Source of all values: a machine-learned model estimating the named method's output, not calculations or measurements. Some random noise has been added.

For reference, the ML-HSE complex binding energy (neutral defects, > 0 is attractive) for the tungsten-molybdenum pair (W_Ga–Mo_i) in cubic GaAs is 1.4 eV.
For oxygen-site antimony neighboring scandium-site vanadium in cubic scandium oxide (Ia-3, No. 206), the ML-HSE E_b (neutral pair from neutral constituents, energy released on pairing) is 3.6 eV.
In the case of Na on Si's site next to interstitial Ag in diamond cubic Si (Fd-3m), the binding energy (> 0 is attractive) for neutral defects from ML-HSE is 3.1 eV.
For the Na interstitial located at the Si (001)/Cr (bcc) boundary (remark: an idealized interface), ML-r²SCAN gives the segregation energy (negative when the best interface site is more stable than a site inside the semiconductor) as -2.32 eV.
For the binding energy (positive if they attract) (between neutral defects) for the O_i–Na_Ge pair in zincblende Si0.5Ge0.5 (ordered alloy structure), the ML-HSE value is 2.4 eV.
Modelling an overlayer of Al (111) on HfO2 (101) (tetragonal zirconia type) with an amount of O equivalent to 3/4 ML at the buried interface (remark: not checked against measurements) with ML-r²SCAN, one finds that the work of separation (relaxed separated slabs minus the joined interface, per unit area, with the impurity on its preferred side) is about 1.7 J/m^2.
The short answer is that the ML-r²SCAN solute segregation energy (energy with the dopant at its preferred interface site less that with it in the semiconductor) for a single Pt interstitial at an interface site in the TiAl (L10)/SiGe (110) stack (remark: an idealized interface) is about -2.4 eV.
The binding energy (neutral pair from neutral constituents, > 0 is attractive) that ML-HSE assigns to a complex of Ta at a substitutional site and Zr at a substitutional site (Ta_Ge–Zr_Ge) in Ge is about 2.0 eV.
At the ML-r²SCAN level, the relaxed interfacial work of separation for La (111) in contact with CrB-structured TaB (111) across an interface containing 9.8 atoms of H per square nanometre (remark: not checked against measurements) is about 2.2 J/m^2.
Entry for a tin–gold defect pair (Sn_Si–Au_i) in Si: ML-HSE association energy for neutral pair from neutral constituents (positive means attraction) = about 0.4 eV.
The binding energy Eb (isolated defects minus complex) for neutral defects for the silver–sulfur complex (Agᵢ–S_O) in hexagonal La₂O₃ (No. 164), according to ML-HSE, is about 0.17 eV.
ML-HSE puts the pairing energy (neutral defects, isolated defects minus complex) for a vacant Al site adjacent to the S interstitial in zincblende aluminium arsenide at 3.29 eV.
With the ML-r²SCAN functional, the interface segregation energy (lowest-energy interface site minus semiconductor bulk site) for the Ni2Ge/Ge (001) heterointerface hosting substitutional Ga on the Ge site (remark: an idealized interface) works out to -0.2 eV.
